Surrogate-model predictions

At the ML-estimated HSE06 level, Re_Si bound to a nearest-neighbour Si vacancy with charge +1 in 4H-SiC shows a migration energy of 5.8 eV.